# Learned estimates of DFT results for materials that may not exist (not first-principles results)

formula & symmetry & system & functional & remark & result \\
\hline
Lu$_3$ZrAg$_3$TeS$_{10}$ & C2/c & - & ML-HSE06 & - & predicted band gap with spin-orbit coupling 1.7 eV \\
malayaite (CaSnSiO$_5$) & - & $\mathrm{Si_{Sn}}$ center & ML-DD-RSH-CAM & further charges may be stable & transition level below conduction band (+1/0) 4.6 eV \\
Ta$_3$Nb$_3$Ni$_4$O$_{19}$ & I23 & - & ML-r²SCAN & - & largest longitudinal e 0.7 C/m² \\
Sr$_2$Au$_4$SnAl$_3$ & P-4m2 & - & ML-r²SCAN & - & lowest plasmon 11 eV \\
Y14Sc2Co6Ge4Au5 & Pmc21 & - & ML-r²SCAN & - & absorption of a small sphere in water (700 to 1350 nm) 5.4 μm²/μm³ \\
Y$_6$Nb$_2$Te$_3$Se & C2/m & - & ML-r2SCAN+rVV10 & - & sunlight absorbed by an opaque piece 56 % \\
TlCrMo$_2$O$_8$ & Pnma & - & ML-r2SCAN+U shifted to the HSE06 gap & - & birefringence at 589 nm 0.024 \\
Rb$_2$Cu$_2$GeS$_4$ & P2/c & - & ML-r²SCAN & - & birefringence 0.27 \\